Surrogate-model predictions

cubic RuAl(110) covered by L12 ThRh3(100); ML-predicted r2SCAN+rVV10; work of separation: 4.6 J m-2
wurtz-stannite Cu2MgSiS4(010) covered by cubic LiZn(111); ML-predicted r2SCAN+rVV10 (remark: this method failed a lab check: work of separation); work of separation: 0.7 J m-2
hexagonal Li3As(0001) covered by tetragonal Nb4O5(201); ML-predicted r2SCAN+rVV10 (remark: this method failed a lab check: work of separation); work of separation: 1 J m-2
orthorhombic ScSi(010) covered by tetragonal WSi2(110); ML-predicted r2SCAN+rVV10; work of separation: 2.9 J m-2
cubic YMg(111) covered by hexagonal AlB2(0001); ML-predicted r2SCAN+rVV10; work of separation: 3.5 J m-2
P4/mmm FePt(101) on P6/mmm ScB2(11-20); ML-predicted r2SCAN+rVV10; work of separation: 3.7 J m-2
tetragonal BaWO4(001) covered by L12 NbIr3(110); ML-predicted r2SCAN+rVV10 (remark: this method failed a lab check: work of separation); work of separation: 1.2 J m-2
NaCl-type ThGe(100) covered by cubic ZrRh3(100); ML-predicted r2SCAN+rVV10; work of separation: 3.9 J m-2
cubic SrTiO3(100) covered by tetragonal Cu2ZnSnSe4(100); ML-predicted r2SCAN+rVV10; work of separation: 0.4 J m-2
SnO2(100)/Ga(010) interface; ML-predicted r2SCAN+rVV10 (remark: this method failed a lab check: a work of adhesion's change between two substrates); work of separation: 1.7 J m-2
W(110) on Li2O(110) (antifluorite structure); ML-predicted r2SCAN+rVV10 (remark: this method failed a lab check: a work of adhesion's change between two substrates); work of separation: 1.6 J m-2
Mn5Si3-type Y5Si3(10-10) covered by bct Pa(110); ML-predicted r2SCAN+rVV10; work of separation: 2.9 J m-2